Approximate values: calculated results with some random noise added.

Property: work per unit area to separate the interface without relaxation; system: largely disordered Pt3Y on amorphous HfO2 with 4.5 O/nm² between them (remark: a learned potential made the glass); approximate DFT (r2SCAN) value: about 3.80 J m-2.
In the case of a substitutional N impurity at the S site next to a substitutional C impurity at the S site in 2H-WS2 (remark: C_S–N_S(-2) has its parts in two layers; C_S–N_S(-3) has its parts in two layers; at or just beyond a band edge in HSE06), the (2-/3-) level relative to the valence band maximum from approximate hybrid DFT (HSE06) is 1.2 eV.
Approximate DFT (r2SCAN) puts the segregation energy relative to bulk silicon for the Si0.5Ge0.5/Si(111) heterostructure with an interfacial Ge or Si atom replaced by Bi (0.65×10¹⁴ cm⁻²) (remark: the alloy is an ordered stand-in) at about -0.04 eV.
The approximate hybrid DFT (HSE06) functional places the segregation energy from bulk Al0.25Ga0.75N for Sb in place of N at the interface of Al0.25Ga0.75N on GaN(0001) (2.85×10¹⁴ per cm²) at about -0.4 eV.
For the energy difference ΔE for Si-site substitution in bulk-like Si, measured from the main interface site for Mg in place of Ge or Si at the interface of Si0.5Ge0.5 on Si(110) (1.19×10¹⁴ per cm²) (remark: another sort of site lies lower; the alloy is an ordered stand-in), the approximate DFT (r2SCAN) value is 0.5 eV.
According to approximate hybrid DFT (HSE06), the binding energy Eb (positive if bound) for neutral pair from neutral constituents for a substitutional Ti impurity at the Zr site next to a substitutional F impurity at the O site in monoclinic ZrO2 equals about 1.74 eV.
For P42/nmc ZrO2(100) on Pna21 MgGeN2(010), we find the approximate r2SCAN+rVV10 W_sep to be 1.78 J m-2.
With the approximate hybrid DFT (HSE06) functional, the binding energy Eb (positive if bound) for neutral pair from neutral constituents for Si on Al's site next to a vacancy of Al in rhombohedral LaAlO3 (R-3c) (remark: the host may rearrange around Si_Al–v_Al(0)) works out to about 4.7 eV.
Result for Ge on Ga's site next to a vacancy of O in β-Ga2O3 (C2/m) (remark: at or just beyond a band edge in HSE06), approximate hybrid DFT (HSE06) level, (+/-) level's depth below the conduction band minimum: -0.23 eV.
With approximate r2SCAN (Ansatz, mesh ang: 45), the segregation energy per point defect for a Σ27(115) Co GB with Si_Co at the small-volume site is about -0.42 eV.
Applied to Ta on Sn's site next to Zn on Sn's site in rutile SnO2 (P42/mnm), approximate hybrid DFT (HSE06) gives the binding energy Eb (positive if bound) for neutral pair from neutral constituents as 2.5 eV.
